# Approximate values from a learned model for materials that may not exist

[ML-r²SCAN+rVV10 with HSE06 band edges] 1T-TaS2–1L-Bi2Se3 interface (remark: this method failed a lab check): n-type SBH = -0.20 eV
[ML-r²SCAN+rVV10 with HSE06 band edges] monolayer SnO on Ir(110) (remark: this method failed a lab check): n-type SBH = 2.10 eV
[ML-r²SCAN+rVV10 with HSE06 band edges] monolayer GaSe on Ru(10-10) (remark: this method failed a lab check): n-type SBH = 0.97 eV
[ML-r²SCAN+rVV10 with HSE06 band edges] monolayer GeS on Nb2CS2 (remark: this method failed a lab check): n-type SBH = 2.15 eV
[ML-r²SCAN+rVV10 with HSE06 band edges] Td-MoTe2–1L-BiOBr interface (remark: this method failed a lab check): n-type SBH = -0.11 eV
[ML-r²SCAN+rVV10 with HSE06 band edges] As(0001)–1L-HfS2 interface (remark: this method failed a lab check): n-type SBH = 0.24 eV
[ML-r²SCAN+rVV10 with HSE06 band edges] VTe2–1L-phosphorene interface (remark: this method failed a lab check): n-type SBH = 0.96 eV
[ML-r²SCAN+rVV10 with HSE06 band edges] VTe2–1L-HfSe2 interface (remark: this method failed a lab check): n-type SBH = 0.27 eV
[ML-r²SCAN+rVV10 with HSE06 band edges] monolayer α-In2Se3 (tetrahedral In down) on RuO2(110) (remark: this method failed a lab check): n-type SBH = 0.96 eV
[ML-r²SCAN+rVV10 with HSE06 band edges] Pt(111)–1L-BiOI interface (remark: this method failed a lab check): n-type SBH = -0.13 eV
[ML-r²SCAN+rVV10 with HSE06 band edges] Au(110)–1L-BiOCl interface (remark: this method failed a lab check): n-type SBH = -0.09 eV
[ML-r²SCAN+rVV10 with HSE06 band edges] Zn(0001)–1L-InSe interface (remark: this method failed a lab check): n-type SBH = 0.21 eV
[ML-r²SCAN+rVV10 with HSE06 band edges] Cu(110)–1L-WSe2 interface (remark: this method failed a lab check): n-type SBH = 0.63 eV
[ML-r²SCAN+rVV10 with HSE06 band edges] Ni(110)–1L-MoSe2 interface (remark: this method failed a lab check): n-type SBH = 0.78 eV
[ML-r²SCAN+rVV10 with HSE06 band edges] Td-WTe2–1L-SnS2 interface (remark: this method failed a lab check): n-type SBH = 0.26 eV
[ML-r²SCAN+rVV10 with HSE06 band edges] Pd(110)–1L-antimonene interface (remark: this method failed a lab check): n-type SBH = 1.03 eV
[ML-r²SCAN+rVV10 with HSE06 band edges] Mo(100)–1L-MoSi2N4 interface (remark: this method failed a lab check): n-type SBH = -0.05 eV
[ML-r²SCAN+rVV10 with HSE06 band edges] Pd(100)–1L-Bi2Te3 interface (remark: this method failed a lab check): n-type SBH = -0.38 eV
[ML-r²SCAN+rVV10 with HSE06 band edges] Ni(111)–1L-BiOI interface (remark: this method failed a lab check): n-type SBH = -0.56 eV
[ML-r²SCAN+rVV10 with HSE06 band edges] Rh(111)–1L-MoSSe (Se side down) interface (remark: this method failed a lab check): n-type SBH = 1.05 eV
[ML-r²SCAN+rVV10 with HSE06 band edges] CoSi2(110)–1L-antimonene interface (remark: this method failed a lab check): n-type SBH = 0.84 eV
[ML-r²SCAN+rVV10 with HSE06 band edges] TiN(110)–1L-SnS2 interface (remark: this method failed a lab check): n-type SBH = 0.42 eV
[ML-r²SCAN+rVV10 with HSE06 band edges] Co(0001)–1L-α-In2Se3 (octahedral In down) interface (remark: this method failed a lab check): n-type SBH = -0.31 eV
[ML-r²SCAN+rVV10 with HSE06 band edges] Ag(110)–1L-InSe interface (remark: this method failed a lab check): n-type SBH = 0.10 eV
[ML-r²SCAN+rVV10 with HSE06 band edges] Zr(0001)–1L-HfSe2 interface (remark: this method failed a lab check): n-type SBH = 0.23 eV
[ML-r²SCAN+rVV10 with HSE06 band edges] monolayer BiOI on MoSi2(110) (remark: this method failed a lab check): n-type SBH = -0.61 eV
[ML-r²SCAN+rVV10 with HSE06 band edges] Ir(110)–1L-PbI2 interface (remark: this method failed a lab check): n-type SBH = 0.57 eV
[ML-r²SCAN+rVV10 with HSE06 band edges] Rh(100)–1L-GaS interface (remark: this method failed a lab check): n-type SBH = 1.05 eV
[ML-r²SCAN+rVV10 with HSE06 band edges] Au(100)–1L-ZrS2 interface (remark: this method failed a lab check): n-type SBH = 0.36 eV
[ML-r²SCAN+rVV10 with HSE06 band edges] Ag(110)–1L-SnS2 interface (remark: this method failed a lab check): n-type SBH = 0.14 eV
[ML-r²SCAN+rVV10 with HSE06 band edges] Nb2CS2–1L-WSSe (S side down) interface (remark: this method failed a lab check): n-type SBH = 1.51 eV
[ML-r²SCAN+rVV10 with HSE06 band edges] monolayer BiOBr on HfTe2 (remark: this method failed a lab check): n-type SBH = 0.00 eV